| Compound | Method | Remark | Result |
|---|---|---|---|
| (SiO₂)₀.₉₁₇(Y₂O₃)₀.₀₄₂(TiO₂)₀.₀₄₂ glass | ML-DFT-r2SCAN | a learned potential made the glass | estimated gap with tail states 4.01 eV |
| (Ta₂O₅)₀.₆₇(La₂O₃)₀.₃₃ glass | ML-DFT-HSE06 | a learned potential made the glass | estimated gap with tail states 4.87 eV |
| (SiO₂)₀.₈₇(MgO)₀.₁₃ glass | ML-DFT-r2SCAN | a learned potential made the glass | estimated gap with tail states 4.72 eV |
| Ge₂₈Te₁₃Se₅₉ glass (at.%) | ML-r²SCAN+D3 | a learned potential made the glass | estimated gap without tail states 1.53 eV |
| (SiO₂)₀.₆₇₅(Sc₂O₃)₀.₃₂₅ glass | ML-DFT-HSE06 | a learned potential made the glass | estimated gap with tail states 5.57 eV |
| Si₀.₆₁Al₀.₃₄Sr₀.₀₅O₁.₃₆₂N₀.₂₇₉ glass | ML-DFT-r2SCAN | a learned potential made the glass | estimated gap with tail states 3.80 eV |
| amorphous Si75Ti13Al12 oxynitride with 34% N | ML-DFT-r2SCAN | a learned potential made the glass | estimated gap with tail states 2.02 eV |
| Ge₁₈As₄Se₁₀S₆₈ glass (at.%) | ML-r²SCAN+D3 | a learned potential made the glass | estimated gap without tail states 2.30 eV |
| Si₀.₅₉Al₀.₃₅Sc₀.₀₆O₁.₁₇₅N₀.₄₁₃ glass | ML-DFT-HSE06 | a learned potential made the glass | estimated gap with tail states 4.41 eV |
| amorphous Si62Sr22Sc16 oxide | ML-DFT-HSE06 | a learned potential made the glass | estimated gap with tail states 5.62 eV |
| Ga₉Si₂₃Sb₁₃S₅₅ glass (at.%) | ML-r²SCAN+D3 | a learned potential made the glass | estimated gap without tail states 2.01 eV |
| amorphous Ta59Ge41 oxide | ML-DFT-HSE06 | a learned potential made the glass | estimated gap with tail states 4.79 eV |